These calculated values have been blurred a little, so none is exact.

Going by approximate r2SCAN, the highest TS energy among impurity hops for the Zn–vacancy pair moving on the Ni sublattice in orthorhombic NiSi should be 2.29 eV.
System: the Zr–vacancy pair moving on the Ni sublattice in orthorhombic NiSi; functional: approximate r2SCAN; highest TS energy among impurity hops: 0.80 eV.
The approximate r2SCAN data give the highest TS energy among impurity hops for Zn migration by the vacancy mechanism in TiSi2 (Fddd, C54, on Ti's site, paired with a vacancy of Ti) as 3.03 eV.
Based on approximate r2SCAN, the highest TS energy among impurity hops for the As–vacancy pair moving on the Si sublattice in diamond-cubic Si (1- charge state, unpaired electrons: 2) (remark: If the spin changes on the way, to 0 unpaired electrons, the barrier in r2SCAN could be as low as 1.15 eV; If the spin changes on the way, to 0 unpaired electrons, the barrier in HSE06 could be as low as 1.19 eV) is estimated at 0.9 eV.
Question: For the Zn–vacancy pair moving on the La sublattice in hexagonal La2O3 (4- charge state) (remark: The guest and the vacancy have formal charges of one sign, so they may repel, and be kept together only by the definition), what is the highest TS energy among impurity hops in approximate r2SCAN? Answer: 0.77 eV.
Approximate HSE06 highest TS energy among impurity hops for the Hf–vacancy pair moving on the Al sublattice in θ-Al2O3 (2- charge state): 1.55 eV.
Result for Si migration by the vacancy mechanism in Y2O3 (Ia-3, bixbyite, on Y's site, paired with a vacancy of Y, charge -2), approximate HSE06 level, highest TS energy among impurity hops: about 2.3 eV.
If approximate r2SCAN is used for the Hf–vacancy pair moving on the Zr sublattice in monoclinic ZrO2 (4- charge state), the resulting highest TS energy among impurity hops is 1.95 eV.
According to approximate r2SCAN, the highest TS energy among impurity hops for the C–vacancy pair moving on the O sublattice in bixbyite Sc2O3 (neutral charge state) equals about 2.00 eV.
Using approximate HSE06, we find that the highest TS energy among impurity hops for the In–vacancy pair moving on the Hf sublattice in monoclinic HfO2 (5- charge state) (remark: The guest and the vacancy have formal charges of one sign, so they may repel, and be kept together only by the definition) is 0.95 eV.
For Mg migration by the vacancy mechanism in TiO2 (I41/amd, anatase, on Ti's site, paired with a vacancy of Ti, charge -6) (remark: The guest and the vacancy have formal charges of one sign, so they may repel, and be kept together only by the definition), the highest TS energy among impurity hops at the approximate r2SCAN level of theory is about 2.26 eV.
The highest TS energy among impurity hops obtained with approximate r2SCAN for the F–vacancy pair moving on the O sublattice in monoclinic ZrO2 (3+ charge state) (remark: The guest and the vacancy have formal charges of one sign, so they may repel, and be kept together only by the definition) is 0.6 eV.
The table lists the approximate r2SCAN highest TS energy among impurity hops for the F–vacancy pair moving on the O sublattice in bixbyite Sc2O3 (3+ charge state) (remark: The guest and the vacancy have formal charges of one sign, so they may repel, and be kept together only by the definition) as about 0.50 eV.
Q: What is the approximate r2SCAN highest TS energy among impurity hops for the Si–vacancy pair moving on the Ti sublattice in rocksalt TiN (remark: The lowest form has the vacancy as far from the guest as the definition allows, so they may repel, and be kept together only by the definition)? A: about 2.09 eV.
